Calculated results with some random noise added

4H-SiC (space group P6_3mc, #186), carbon-site chlorine adjacent to a silicon-on-carbon antisite defect by approximate HSE06 => binding energy (Cl_{C}[-] + Si_{C}[0] → (Cl_{C}–Si_{C})[-], energy cost of separating the pair) -0.2 eV
alpha-quartz SiO2 (space group P3_221, #154), silicon-site carbon adjacent to an interstitial copper atom by approximate HSE06 (remark: the host may rearrange around C_Si–Cu_i(-1); C_Si–Cu_i can rearrange into a lower defect; the host may rearrange around Cu_i(-1)) => binding energy (C_{Si}[0] + Cu_{i}[-] → (C_{Si}–Cu_{i})[-], energy cost of separating the pair) 2.47 eV
2H-MoS2, sulfur-site carbon adjacent to molybdenum-site tungsten by approximate HSE06 => binding energy (EF = Ev + Eg/2, energy cost of separating the pair) -0.2 eV
α-quartz GeO2, germanium-site hafnium adjacent to germanium-site yttrium by approximate HSE06 (remark: Hf_Ge–Y_Ge(0) is lower with its parts further apart; Y_Ge can rearrange into a lower defect) => binding energy (neutral pair from neutral constituents, energy cost of separating the pair) 0.33 eV
α-Al2O3 (space group R-3c), interstitial H next to interstitial H by approximate HSE06 => binding energy (H_{i}[-] + H_{i}[+] → (H_{i}–H_{i})[0], energy cost of separating the pair) 3.25 eV
m-HfO2, oxygen-site carbon adjacent to hafnium-site tungsten by approximate HSE06 (remark: C_O–W_Hf can rearrange into a lower defect) => binding energy (C_{O}[-] + W_{Hf}[+] → (C_{O}–W_{Hf})[0], energy cost of separating the pair) 3.57 eV
beta-Ga2O3 (space group C2/m, #12), gallium-site iron adjacent to an interstitial lithium atom by approximate HSE06 => binding energy (Fe_{Ga}[0] + Li_{i}[+] → (Fe_{Ga}–Li_{i})[+], energy cost of separating the pair) -0.12 eV
Hf1 O4 Zr1 (space group Pc, #7), oxygen-site fluorine adjacent to zirconium-site lanthanum, ordered alloy structure by approximate HSE06 => binding energy (neutral pair from neutral constituents, energy cost of separating the pair) 4.63 eV